Estimates, from a fitted model

# ML-estimated formation enthalpy [eV/atom]; ML-estimated modulus of compression [GPa]; ML-estimated θ_D [kelvin]
ZrTi2O6 [C2/m]: -3.44 170 597
Na4Ho2SiF14: -3.75 60 352
CIr3: -0.01 350 343
EuClS: -2.35 55 245
HfPtNi2: -0.77 210 356
YEr2Al8Cu8: -0.41 100 399
Ce2B [P63/mmc]: -0.27 46 213
Cu4O7: -0.40 110 456
Ag5S3: -0.11 62 176
FeGePt2: -0.35 200 219
Si3Ti: -0.45 140 695
GdV2AuS8: -0.95 43 246
MgP2(H4O3)6: -1.39 26 412
EuAl3: -0.35 60 345
Cu7Pt3: -0.11 180 317
RbTaCl6 [P21/c]: -1.75 10 134